Rough figures, taken from calculations and perturbed at random.

The approximate HSE06 data give the transition level (2-/4-) above Ev for a complex of a Si-on-Hf antisite and a Hf monovacancy in HfSiO4 (I41/amd, tetragonal) (remark: Si_Hf–v_Hf(-4) may not be converged) as about 2.55 eV.
For C on O's site next to Fe on Ga's site in beta-Ga2O3 (C2/m), approximate HSE06 gives the transition level (3+/1+) below Ec as 1.9 eV.
Within the approximate r²SCAN+rVV10 with HSE06 band edges approximation, the hole barrier from In2O3 into BN for Ia-3 In2O3(110) on F-43m BN(110) takes the value about -1.25 eV.
[approximate r²SCAN] The activation energy for diffusion for migration of the Ta_Ir–V_Ir pair in fcc Ir (Fm-3m, cubic) is about 3.94 eV.
The table lists the approximate PBE0 E_bind for (Al_Hf-Ga_Hf)′′ formed from Al_Hf′ + Ga_Hf′ (positive means attraction) for a complex of an Al-on-Hf substitution and a Ga-on-Hf substitution in ordered Hf0.5Zr0.5O2 (Pc, monoclinic, alloy in an ordered configuration) as about 0.0 eV.
The approximate r²SCAN prediction for the lowest calculated energy vs. the NN pair (charge -2, separation 2.52 Å) of B on C's site next to B on C's site in C (Fd-3m) is about -1.4 eV.
This section concerns a bilayer with PtSeTe on top of Mo0.25W0.75Te2 (remark: this method failed a lab check: barrier for holes), whose hole barrier from Mo0.25W0.75Te2 into PtSeTe in approximate r²SCAN+rVV10 with HSE06 band edges is -0.18 eV.
Within the approximate HSE06 approximation, the transition level (2+/0) below Ec for a complex of a C-on-B substitution and the H interstitial in h-BN takes the value 4.38 eV.
Evaluating the ΔE_seg (Si0.5Ge0.5 bulk → interface) for interfacial Cu_i in Si0.5Ge0.5/Ge(001) (1.55×10¹⁴ atoms/cm²) (remark: another sort of site lies lower; the alloy is an ordered stand-in) with approximate r²SCAN gives about 0.06 eV.
For the segregation energy ΔE_seg vs. bulk for the In-on-Si defect in atomic layer 3 (site 1, next to 4 Si atoms) of the Si/amorphous Ti0.50Si0.50 junction, sample 7, the approximate HSE06 (Ansatz, unrelaxed, spin orbit: False) value is about -0.90 eV.
For C2/m NbSb2(20-1) on P-3m1 BaMg2Sb2(10-11) (remark: this method failed a lab check: work of separation), we find the approximate r²SCAN+rVV10 work of separation W_sep to be about 0.61 J m⁻².
System: a bilayer with HfSe2 on top of MoSi2N4; functional: approximate r²SCAN+rVV10 with HSE06 band edges; electron barrier from MoSi2N4 into HfSe2: about -1.16 eV.
Note that the approximate r²SCAN (VASP, relaxed) ΔΦBn for the In-on-Si defect in atomic layer 3 (site 2, next to 4 Si atoms) of the Si/amorphous Ti0.50Si0.50 junction, sample 3 is 0.26 eV.
Turning to Ti on Si's site next to a vacancy of Si in 4H-SiC (P63mc) (remark: Ti_Si–v_Si(+1) can rearrange into a lower defect; Ti_Si–v_Si(0) can rearrange into a lower defect; Ti_Si–v_Si can rearrange into a lower defect), the approximate HSE06 donor level (1+/0) below Ec amounts to about 3.46 eV.
The transition level (3+/1+) above Ev for a complex of a Mg-on-Ga substitution and a N-on-O substitution in monoclinic Ga2O3 (remark: Mg_Ga–N_O(+1) is lower with its parts further apart; Mg_Ga–N_O(+1) has rearranged away from the named sites; the host may rearrange around Mg_Ga–N_O(+1)), according to approximate r²SCAN, is 0.6 eV.
